CaNiGaF7 (space group P2_1/c)
functional: ML-r²SCAN shifted to the HSE06 gap
ideal solar conversion efficiency of a 0.5 micron thick PV cell without phonon-assisted absorption: 0 %

Mg2Ni3PdGa4 (space group P-4m2)
functional: ML-r2SCAN meta-GGA
elastic constant C13: 103 GPa

Hf3V (space group P4/mmm)
functional: ML-r2SCAN meta-GGA
imaginary part of the dielectric function at 633 nm: 16

TiV(AsO4)2 (space group P1)
functional: ML-r²SCAN+U
ΔE to next CB (same spin): 0.1 eV

Ba6AlZn15In2 (space group P3)
functional: ML-r2SCAN meta-GGA
remark: probably metallic, and in good metals electrons carry most of the heat
κph,min: 0.41 W/m-K

SrCuAl4O8 (space group Cc)
functional: ML-r2SCAN meta-GGA
E_coh: 6.0 eV/atom

Be2CoNiAu2 (space group C222_1)
functional: ML-r2SCAN meta-GGA
K: 161 GPa

(NH4)3NaAgGa7TiF30 (space group P1)
functional: ML-HSE06 hybrid DFT
net magnetization: 0.00 μB per atom